All results below come from a machine-learned surrogate that estimates what the named method would give; none is a calculation or measurement. Some random noise has been added.

For an overlayer of TiN(001) on Mo-terminated Mo₂B(001) with H impurities at 9.0e14 cm⁻² at the buried interface (remark: this method has passed no lab check, and failed one on pairs that react), we find the ML-predicted r2SCAN+rVV10 relaxed film-substrate work of separation to be 1.1 J m-2.
For the Be-on-Si substitution at an interface site in the LaB₆/Si(001) stack (remark: an idealized interface), the segregation energy (negative when the best interface site is more stable than a site inside the semiconductor) expected from ML-predicted DFT-r2SCAN is -2.2 eV.
If you need the interfacial segregation energy for the TiO₂/Ge(001) heterointerface hosting an interstitial Sc atom (remark: an idealized interface; a learned potential made the glass), ML-predicted DFT-r2SCAN gives about -6.4 eV.
The ML-predicted DFT-HSE06 pairing energy (neutral pair from neutral constituents, isolated defects minus complex) for O on P's site next to interstitial Na in zinc-blende GaP (F-43m) is about 0.88 eV.
For a vacancy of O next to Si on In's site in InGaZnO4 (P2/m, an ordered alloy), the complex binding energy (isolated defects minus complex) for neutral pair from neutral constituents at the ML-predicted DFT-HSE06 level of theory is about -0.4 eV.
